Rough figures, taken from calculations and perturbed at random.

Next is Sn(100)/B-terminated aluminium diboride-type TiB$_2$(0001), where approximate r2SCAN+rVV10 puts the work of separation at 2.4 J/m².
Within the approximate r2SCAN+rVV10 with HSE06 band edges approximation, the electron barrier from the lower sheet into the upper for a Bi$_2$Te$_2$Se/antimonene van der Waals heterostructure (remark: unreliable, as it has next to no gap) takes the value -1.24 eV.
Based on approximate r2SCAN (VASP, relaxed), the segregation energy from the bulk for the B-for-Si substitution at plane 4, site 1 (4-fold coordinated by Si) in a-Ti$_{0.50}$Si$_{0.50}$-on-Si contact sample 1 is estimated at about -0.71 eV.
Density functional theory with approximate HSE06 with spin–orbit coupling puts the shift of the electron barrier for As for Si in plane 4 (site 1, with 1 Ge and 3 Si as neighbours) at a contact of amorphous Ti0.33(Si,Ge)0.67 on Si0.5Ge0.5, sample 4 at about -0.5 eV.
Modelling N on O's site next to P on Si's site in ZrSiO4 (I41/amd) with approximate DFT-r2SCAN, one finds that the lowest energy found relative to the nearest pair (charge 0, 3.56 Å apart) is about 0.9 eV.
System: the Al–vacancy complex (AlHf–VO) in monoclinic HfO$_2$ (P2$_1$/c, #14); functional: approximate DFT-r2SCAN; transition level above valence band (-1/-2): about 4.78 eV.
Density functional theory with approximate DFT-r2SCAN puts the partition energy (inside Si0.75Ge0.25 less inside Si) for Si$_{0.75}$Ge$_{0.25}$ on (001) Si with S substitution for either Ge or Si at the interface (1.69×10¹⁴ per cm²) (remark: the alloy is an ordered stand-in) at -0.1 eV.
According to approximate DFT-r2SCAN, the solute-vacancy binding energy (positive if they attract) for Ag-vacancy-assisted migration of Ag-site Cr in fcc Ag (Fm$\bar{3}$m, #225) equals -0.02 eV.
The approximate DFT-HSE06 functional places the transition level below conduction band (0/-1) for Cd on Ga's site next to Fe on Ga's site in wurtzite GaN (P63mc) at 2.09 eV.
For Pt migration by the interstitial mechanism in Ga2O3 (C2/m, β-phase, charge 0), we find the approximate DFT-r2SCAN migration barrier (along [0 1 0]) to be about 0.74 eV.
For the N–N complex (NO–NO) in α-quartz SiO$_2$ (P3$_2$21, #154) (remark: the host may rearrange around N_O–N_O(0); N_O–N_O(0) may not be converged), the binding energy (positive if they attract) (between neutral defects) expected from approximate DFT-HSE06 is 1.0 eV.
The approximate LDA (VASP, on a learned potential's structure) number for the segregation energy per defect of the Rh Σ5(210) GB with interstitial P (site 1) in a 2× supercell is about -2.35 eV.
Within approximate DFT-r2SCAN, the transition level above valence band (+2/+1) for N on O's site next to Zr on Si's site in alpha-quartz SiO2 (P3221) comes to 0.48 eV.
The predicted metastable transition level below conduction band (-1/-2) for the Sr–Y complex (SrHf–YHf) in ordered Hf$_{0.5}$Zr$_{0.5}$O$_2$ (Pc, #7, an ordered alloy), using approximate DFT-HSE06, is 3.80 eV.
Q: What is the approximate DFT-HSE06 top of the highest hop in which the guest moves for Y-vacancy-assisted migration of Y-site Fe in bixbyite Y$_2$O$_3$ (Ia$\bar{3}$, #206, triply negative, unpaired electrons: 5)? A: 1.79 eV.
